{"formula": "glassy 65HfO₂-29BaO-6ZrO₂ (mol%)", "xc": "ML-r2SCAN+rVV10", "remark": "a learned potential made the glass", "E [GPa]": 92}
{"formula": "α-Ta", "case": "single selenium impurity atom", "xc": "ML-r2SCAN", "dissolution energy from the elemental solute [eV]": 0.1}
{"formula": "WMgSr₂O₆(0 0 1) slab", "sg": "P2₁/c", "case": "from the bulk band edges", "xc": "ML-HSE06", "ionization potential (IP) [eV]": 5.4}
{"formula": "Sc₁₂Hf₃SiGe₂", "sg": "Cm", "xc": "ML-r2SCAN", "compression modulus [GPa]": 75}
{"formula": "MgMn2SiI", "sg": "Cm", "xc": "ML-PBEsol", "compression modulus [GPa]": 46}
{"formula": "Bi₅Ca₆", "sg": "C2/c", "xc": "ML-r2SCAN", "compression modulus [GPa]": 34}
{"formula": "CaSrBaAs₂O₈", "sg": "P2₁2₁2₁", "xc": "ML-r2SCAN", "electronic contribution to the dielectric constant from r2SCAN": 3.1}
{"formula": "CdS(000-1) covered by Ni₃Si", "xc": "ML-r2SCAN", "γ_int [J m⁻²]": 1.2}
{"formula": "Sr2GaAlO5", "sg": "Pnma", "xc": "ML-HSE06", "estimated band-gap energy [eV]": 4.6}
{"formula": "MoN", "sg": "P-6m2", "case": "point defect V_Mo⁰, molybdenum-rich environment", "xc": "ML-r2SCAN", "energy of formation [eV]": -0.7}
{"formula": "In₀.₇₅Al₀.₂₅As₀.₆₂₅Sb₀.₃₇₅/GaSb heterojunction, coherently strained to (001)-oriented InAs", "xc": "ML-HSE06+SOC", "remark": "this method failed a lab check", "valence band offset E_v(In₀.₇₅Al₀.₂₅As₀.₆₂₅Sb₀.₃₇₅) − E_v(GaSb) [eV]": -0.4}
{"formula": "Rh₇Fe", "sg": "P-6m2", "case": "Fe_Rh–Rh_Fe double antisite, charge: 0", "xc": "ML-r2SCAN", "energy required to interchange two atoms on nearby lattice sites [eV]": -0.1}
{"formula": "N in Al at 900 K", "xc": "ML-r2SCAN", "grain boundary segregation free energy [eV]": -0.3}
{"formula": "Si₂GeN₄(100) (Aea2) contacted by CuMnAs(100) (P4/nmm)", "xc": "ML-r2SCAN+rVV10 with HSE06 band edges", "remark": "this method failed a lab check", "n-type SBH [eV]": 3.2}
{"formula": "I-43d Y2C3(100) on Immm Na2PtO2(001)", "xc": "ML-r2SCAN+rVV10 with HSE06 band edges", "remark": "this method failed a lab check", "n-type SBH [eV]": 0.9}
{"formula": "La₃₁Ca", "sg": "R-3m", "xc": "ML-r2SCAN", "shear elastic modulus [GPa]": 14}